# Estimates from a network trained on simulations

With ML-DFT-r2SCAN, we obtain for the Pd–Zn antisite pair in ZnZrPd2 (Fm-3m) (charge: 0) a total energy change on exchanging the positions of two nearby atoms of 0.7 eV.
With ML-r2SCAN+rVV10, we obtain for a-Se0.66Ga0.18Si0.16 (remark: a learned potential made the glass) an energy of formation from the elements of -0.4 eV/atom.